Estimates, from a fitted model

For each compound: ML-estimated Debye characteristic temperature [K]; ML-estimated coefficient of thermal expansion [ppm/K]; ML-estimated atomic volume [Å³]
Ni<sub>0.4</sub>Fe<sub>0.4</sub>Cr<sub>0.06</sub>V<sub>0.14</sub> is 456 13 11.71
rhombohedral Ce<sub>5</sub>Ru<sub>2</sub>B<sub>6</sub> (R-3m) is 325 8 15.79
BeCu<sub>2</sub>GeSe<sub>4</sub> is 301 10 20.2
Nd<sub>2</sub>AlCu<sub>2</sub> is 222 15 21.7
MgAgMn<sub>4</sub> is 342 18 15.43
cubic MnSn (P2<sub>1</sub>3) is 295 19 18.25
BaMo<sub>2</sub>As<sub>2</sub> is 269 11 22.1
Sr<sub>2</sub>Mg<sub>3</sub>As<sub>3</sub>ClO<sub>12</sub> is 428 13 13.82
Bi<sub>2</sub>Se is 155 16 31.0
monoclinic TaNi<sub>0.3</sub>Fe<sub>0.93</sub>Te<sub>3</sub> (P2<sub>1</sub>/m) is 181 16 24.2
Mo0.97Ga0.03Se1.82Te0.16 is 252 9 20.5
Hf<sub>5</sub>Mn<sub>3</sub>Si<sub>8</sub> is 435 10 15.16
Sr<sub>3</sub>Pr<sub>2</sub>(GeO<sub>4</sub>)<sub>3</sub> is 425 10 14.28
Sn<sub>2</sub>PdPt is 235 13 19.16
MgYAu is 213 15 22.3
LaPt<sub>1.18</sub>Si<sub>0.82</sub> is 207 10 21.7
Tl4Au6S5 is 98.4 21 24.2
Pt<sub>3</sub>Pd is 249 9 14.92
Mn3Co is 451 14 12.28
Y<sub>2</sub>Co<sub>2</sub>CSi<sub>2</sub> is 446 10 15.59
LuCdNi<sub>4</sub> is 314 13 14.18
Ba<sub>2</sub>SiSe<sub>4</sub> is 186 17 29.9
Mo<sub>5</sub>P<sub>1.66</sub>B<sub>1.34</sub> is 477 7.2 12.94
TbTa<sub>2</sub>Ru<sub>10</sub> is 330 8 15.26